antifluorite Li2O(111) covered by orthorhombic FeAl6(001) | ML-r2SCAN+rVV10 with HSE06 band edges (remark: this method failed a lab check) | n-type Schottky barrier 2.98 eV
orthorhombic In4Se3(010) covered by cubic TiC(100) | ML-r2SCAN+rVV10 with HSE06 band edges (remark: this method failed a lab check) | n-type Schottky barrier 0.38 eV
tetragonal CaMoO4(001) covered by cubic VN(100) | ML-r2SCAN+rVV10 with HSE06 band edges (remark: this method failed a lab check) | n-type Schottky barrier 0.38 eV
orthorhombic RuSb2(101) covered by orthorhombic HfSi2(010) | ML-r2SCAN+rVV10 with HSE06 band edges (remark: this method failed a lab check) | n-type Schottky barrier 0.26 eV
Fm-3m LaBi(100) on F-43m BeS(100), fit 2 | ML-r2SCAN+rVV10 with HSE06 band edges (remark: this method failed a lab check) | n-type Schottky barrier 1.78 eV
cubic AlSb(110) covered by cubic TiC(100) | ML-r2SCAN+rVV10 with HSE06 band edges (remark: this method failed a lab check) | n-type Schottky barrier 0.96 eV
orthorhombic Si2CN4(100) covered by cubic Co2MnSi(110) | ML-r2SCAN+rVV10 with HSE06 band edges (remark: this method failed a lab check) | n-type Schottky barrier 3.30 eV
rhombohedral B6P(0001) covered by tetragonal Nb4O5(100) | ML-r2SCAN+rVV10 with HSE06 band edges (remark: this method failed a lab check) | n-type Schottky barrier 1.15 eV
trigonal MgAl2C2(0001) covered by hexagonal Nb3S4(10-10) | ML-r2SCAN+rVV10 with HSE06 band edges (remark: this method failed a lab check) | n-type Schottky barrier 1.43 eV
cubic Ca3BiN(100) covered by face-centered cubic Ag(110), fit 3 | ML-r2SCAN+rVV10 with HSE06 band edges (remark: this method failed a lab check) | n-type Schottky barrier 0.89 eV
Fm-3m Au(111) on Pnma BaBr2(001) | ML-r2SCAN+rVV10 with HSE06 band edges (remark: this method failed a lab check) | n-type Schottky barrier 2.90 eV
Cmcm YGe(001) on Fm-3m Na2S(110), fit 2 | ML-r2SCAN+rVV10 with HSE06 band edges (remark: this method failed a lab check) | n-type Schottky barrier 0.48 eV